Surrogate-model predictions

ML-predicted DFT-r2SCAN predicts that Re migration by the interstitial mechanism in GaP in F-43m (zinc-blende, charge +1) has a migration barrier of 1.2 eV.

ML-DFT-r2SCAN gives vanadium interstitial migration in ZnO (net charge 0) a migration barrier of 1.02 eV.

estimated DFT-HSE06 gives As on Si's site next to interstitial Fe in diamond cubic Si in Fd-3m (remark: shallow levels aren't counted) a (0/+) CTL below the CBM of 0.09 eV.

ML-predicted DFT-HSE06 predicts that an Y-on-Al substitution next to interstitial vanadium in sapphire (Al2O3) has a binding energy of the complex ((Y(Al)–vanadium(i))^{••} from Y(Al)^{×} + vanadium(i)^{••}, energy released on pairing) of 0.24 eV.

surrogate DFT-HSE06 predicts that Be on W's site next to La on W's site in 2H-WSe2 in P63/mmc has a binding energy of the complex ((Be(W)–La(W))′′ from Be(W)′ + La(W)′, energy released on pairing) of 1.14 eV.

ML-DFT-HSE06 predicts that Be on Zr's site next to N on O's site in monoclinic ZrO2 in P21/c has a binding energy of the complex (E_F at midgap, energy released on pairing) of -0.15 eV.

estimated DFT-HSE06 predicts that an As-on-O substitution next to an As-on-Si substitution in low quartz (SiO2) has a binding energy of the complex ((As(O)–As(Si))^{×} from As(O)′ + As(Si)^{•}, energy released on pairing) of 3.36 eV.

surrogate DFT-HSE06 gives substitutional B next to interstitial K in Ge a binding energy of the complex ((B(Ge)–K(i))^{×} from B(Ge)′ + K(i)^{•}, energy released on pairing) of 0.29 eV.